Machine-learning estimates for real and hypothetical materials (not first-principles results)

Calculations on crystalline Hf3Ti on amorphous Al2O3 with ML-r2SCAN (remark: a learned potential made the glass; this method failed a lab check) yield an effective work function (EWF) of 3.59 eV. Calculations on amorphous aluminum silicon oxynitride (Al0.63Si0.37O1.289N0.264) with ML-r2SCAN (remark: a learned potential made the glass) yield a static k value of 7.5. With ML-r2SCAN+rVV10, we obtain for K6TeCl4 in Cmcm an enthalpy of formation of -1.95 eV per atom. Calculations on the amorphous HfO2–Pt3Y interface with ML-r2SCAN (remark: a learned potential made the glass) yield a work of separation with slabs frozen at the interface geometry of 2.53 J/m². With ML-r2SCAN+rVV10, we obtain for Zn3AsI2Br in #6 an enthalpy of formation of -0.58 eV per atom. With ML-r2SCAN+rVV10, we obtain for the (101) face of C10H18N2O3 in #4 an ionization potential of 5.69 eV. Calculations on La8CoNi2Ru in P2/m with ML-r2SCAN yield a K0 of 34.5 GPa. With ML-HSE06, we obtain for a-La0.35Sc0.33Si0.32Ox (remark: a learned potential made the glass) an estimated bandgap with tail states of 5.53 eV.